| Compound | Symmetry | System | Method | Result |
|---|---|---|---|---|
| monoclinic Ag28Hg5P42Pb5 | P2/c | - | ML-r2SCAN meta-GGA | ΔEf 0.0 eV atom⁻¹ |
| orthorhombic C5H5NO5S | P2_12_12_1 | (110) face, from the bulk band edges | ML-r2SCAN meta-GGA | E_vac − E_VBM 7.0 eV |
| rhombohedral Zn8Al15VO32 | R-3m | - | ML-r2SCAN meta-GGA | ΔEf -2.9 eV atom⁻¹ |
| rhombohedral Ti2SnSe2 | R-3m | - | ML-r²SCAN+rVV10 | estimated energy gap 0.0 eV |